tetragonal SrPt₂AlSi (P4/nmm) was studied in ML-r2SCAN meta-GGA, where its plasmonic quality −ε1/ε2 at 633 nm equals 0.84.
Within ML-r2SCAN meta-GGA, tetragonal ordered Sr₀.₇₅Ca₀.₂₅Zn (P4/mmm) is found to have a plasmonic quality −ε1/ε2 at 633 nm of 0.58.
rhombohedral Ca₃Pd₈Cu (R3m) was studied in ML-r2SCAN meta-GGA, where its plasmonic quality −ε1/ε2 at 633 nm equals 0.46.
Within ML-r2SCAN meta-GGA, rhombohedral Y₃Co₂Ir₇ (R-3m) is found to have a plasmonic quality −ε1/ε2 at 633 nm of 0.24.
cubic PdMnCuGa (F-43m) was studied in ML-r2SCAN meta-GGA, where its plasmonic quality −ε1/ε2 at 633 nm equals 1.07.
Within ML-r2SCAN meta-GGA, rhombohedral PtZn₆Ga₁₂ (R-3) is found to have a plasmonic quality −ε1/ε2 at 633 nm of 0.75.
tetragonal Nb₆AgAs (P4/mmm) was studied in ML-r2SCAN meta-GGA, where its plasmonic quality −ε1/ε2 at 633 nm equals 0.15.
tetragonal Y₂Rh₄PtSb₃ (P-4m2) was studied in ML-r2SCAN meta-GGA, where its plasmonic quality −ε1/ε2 at 633 nm equals 0.11.
Within ML-r2SCAN meta-GGA, orthorhombic Sc₆Ru₅In (Immm) is found to have a plasmonic quality −ε1/ε2 at 633 nm of 0.10.
Within ML-r2SCAN meta-GGA, hexagonal Bi₃Mg₂Ba₃ (P6₃/mcm) is found to have a plasmonic quality −ε1/ε2 at 633 nm of 0.02.
Mo2BiAl (Pmm2) was studied in ML-r2SCAN meta-GGA, where its plasmonic quality −ε1/ε2 at 633 nm equals 0.00.
Within ML-r2SCAN+rVV10, monoclinic La₄HI₇Cl (Cm) is found to have a plasmonic quality −ε1/ε2 at 633 nm of 0.00.
tetragonal La₂Co₄ZnGe₃ (P-4m2) was studied in ML-r2SCAN meta-GGA, where its plasmonic quality −ε1/ε2 at 633 nm equals 0.06.
Within ML-r2SCAN meta-GGA, tetragonal Ba₃TiZn₃AgAu₁₂ (P4/mmm) is found to have a plasmonic quality −ε1/ε2 at 633 nm of 0.43.
Within ML-r2SCAN meta-GGA, Cs6Ni6Ir4Rh5W2 (P4mm) is found to have a plasmonic quality −ε1/ε2 at 633 nm of 0.06.
trigonal Zr₁₂TaIn₁₂Ag₁₅ (P-3m1) was studied in ML-r2SCAN meta-GGA, where its plasmonic quality −ε1/ε2 at 633 nm equals 0.12.